Properties predicted by machine learning for materials that may not exist (not simulated directly)

Within ML-r2SCAN+rVV10, Ga2SbS4 [P4/nnc] is found to have a mh* of 2.34 mₑ.
Within an ML model of the study of adsorption in HSE06+D4 (starting from r2SCAN+rVV10's structures), defect chalcopyrite MgGa2Se4(110) is found to have a H adsorption energy (HSE06+D4) of 0.70 eV.
Aea2 Si2CN4(100) on I-42d CdSnP2(110) was studied in ML-r2SCAN+rVV10 with HSE06 band edges, where its hole barrier from Si2CN4 into CdSnP2 equals -1.54 eV.
Within ML-HSEsol, Y4Ge3S12 [R3c, No. 161] is found to have a static dielectric constant of 14.9.
Within ML-r2SCAN+rVV10, Cs8FeGeSe7 [Amm2] is found to have a mh* of 19.7 mₑ.
the AlAsP (P fraction 0.125)/ZnSTe (Te fraction 0.1875) interface (substrate: InP(001)) was studied in ML-HSE06 with spin–orbit coupling (remark: this method failed a lab check), where its electron barrier from AlAs0.875P0.125 into ZnS0.8125Te0.1875 equals -0.09 eV.
amorphous In44P9Pb47 was studied in ML-r2SCAN+rVV10 (remark: a learned potential made the glass), where its E_form equals -0.01 eV/atom.
A hydrogen interstitial defect (H_{i}) in Ca3MoN4 [Pmn2_1, No. 31] was studied in ML-DD-RSH-CAM (remark: further charges may be stable), where its (0/−) thermodynamic transition level above the valence band edge equals 3.30 eV.